Estimates for ideal, clean interfaces

Ru5Si3(010) (Pbam)/BaNb4O6(001) (P4/mmm) by ML-r2SCAN+rVV10 -> separation work 1.82 J/m²
Co2FeAl(110) (Fm-3m)/LaGaO3(001) (Pnma) by ML-r2SCAN+rVV10 (remark: this method failed a lab check: work of separation) -> separation work 1.49 J/m²
ZnGeAs2(110) (I-42d)/CaF2(110) (Fm-3m) by ML-r2SCAN+rVV10 -> separation work 0.59 J/m²
Pnma NiGe(101) on Pm-3m TlBr(110) by ML-r2SCAN+rVV10 (remark: this method failed a lab check: work of separation) -> separation work 0.87 J/m²
Bi4Si3O12(110) (I-43d)/BeSe(110) (F-43m) by ML-r2SCAN+rVV10 -> separation work 0.84 J/m²
PtCoO2(0001) (R-3m)/MgAl2O4(111) (Fd-3m) by ML-r2SCAN+rVV10 (remark: this method failed a lab check: work of separation) -> separation work 3.65 J/m²
NbRu(111) (P4/mmm)/ScGe(010) (Cmcm) by ML-r2SCAN+rVV10 -> separation work 3.5 J/m²
RhTe(10-10) (P63/mmc)/AlInAs2(001) (P-4m2) [zincblende (100)] by ML-r2SCAN+rVV10 (remark: this method failed a lab check: work of separation) -> separation work 0.76 J/m²
P6/mmm LaZn5(0001) on Pm-3m LaSn3(110) by ML-r2SCAN+rVV10 -> separation work 1.82 J/m²
F-43m GaAs(111)A on P-3m1 CaZn2As2(0001) by ML-r2SCAN+rVV10 -> separation work 1.02 J/m²
YB4(110) (P4/mbm)/ThOTe(001) (P4/nmm) by ML-r2SCAN+rVV10 (remark: this method failed a lab check: work of separation) -> separation work 1.01 J/m²
Fm-3m Co(111) on Pnma NiSi(011) by ML-r2SCAN+rVV10 -> separation work 3.4 J/m²
Im-3m Li(111) on Cmcm Gd3NbO7(111) by ML-r2SCAN+rVV10 (remark: this method failed a lab check: work of separation) -> separation work 1.84 J/m²
TiSi2(021) (Cmcm)/TaRu(101) (P4/mmm) by ML-r2SCAN+rVV10 -> separation work 4.04 J/m²
Fd-3m LaRu2(110) on Pm-3m HfRu(110) by ML-r2SCAN+rVV10 -> separation work 3.89 J/m²
Fm-3m Fe3Al(110) on C2/m Ta2Te3(20-1) by ML-r2SCAN+rVV10 -> separation work 1.02 J/m²